Estimated by a model fitted to DFT

{"formula": "m-HfO2", "case": "nearest-neighbour configuration of one Al atom in place of a host Hf atom and one K atom in an interstitial position", "xc": "ML-HSE06", "remark": "shallow levels aren't counted", "transition level for +1/0 relative to the VBM [eV]": 0.62}
{"formula": "monoclinic ZrO2", "sg": "P21/c", "case": "Cl_O-Be_i pair", "xc": "surrogate HSE06", "remark": "shallow levels aren't counted", "position of the 0/-1 level above the VBM [eV]": 4.86}
{"formula": "4H-SiC", "case": "F_Si-Sc_Si pair", "xc": "ML-estimated HSE06", "remark": "shallow levels aren't counted", "+1/0 charge-state transition energy above the VBM [eV]": 1}
{"formula": "alpha-Al2O3", "sg": "R-3c", "case": "Mn interstitial beside a Te atom occupying an O site", "xc": "ML-HSE06", "remark": "shallow levels aren't counted", "ε(+6/+5) referenced to the valence band edge [eV]": 0.14}
{"formula": "MgO", "sg": "Fm-3m", "case": "C_Mg-Ti_Mg pair", "xc": "estimated HSE06", "remark": "shallow levels aren't counted", "thermodynamic charge transition level (0/-1) from the valence band [eV]": 5.22}
{"formula": "Hf0.5Zr0.5O2 in hafnia's polar orthorhombic form, with Hf and Zr in alternate (001) planes", "case": "As-on-Zr substitution with F substituting for O as its nearest neighbour", "xc": "ML-estimated HSE06", "remark": "shallow levels aren't counted", "transition level above valence band (-2/-4) [eV]": 5.18}
{"formula": "diamond cubic silicon", "case": "substitutional Sn dopant neighboring the vanadium interstitial", "xc": "estimated HSE", "remark": "shallow levels aren't counted", "(2+/1+) double donor level above the valence band [eV]": 0.4}
{"formula": "bixbyite In2O3", "sg": "Ia-3", "case": "Be_In-Nb_In pair", "xc": "ML-estimated HSE06", "remark": "shallow levels aren't counted", "transition level for +2/+1 relative to the VBM [eV]": 0.49}
{"formula": "cubic diamond (carbon)", "case": "interstitial vanadium atom adjacent to substitutional Te", "xc": "ML-estimated HSE06", "remark": "shallow levels aren't counted", "transition level above valence band (+3/+2) [eV]": 1.06}
{"formula": "fluorite CaF2", "case": "Sc_Ca substitution beside Na in place of one Ca atom", "xc": "ML-predicted HSE06", "remark": "shallow levels aren't counted", "0/-1 level, VBM-referenced [eV]": 8.59}
{"formula": "β-Si3N4", "case": "1NN complex of Y at a site normally held by Si with the Li-on-Si substitution", "xc": "ML-HSE06", "remark": "shallow levels aren't counted", "(+1/0) level measured from the valence band maximum [eV]": 0.45}
{"formula": "HfSiO4", "sg": "I41/amd", "case": "Ga on Hf's site next to K on Hf's site", "xc": "surrogate HSE06", "remark": "shallow levels aren't counted", "0/-1 ionization level above the VBM [eV]": 1.07}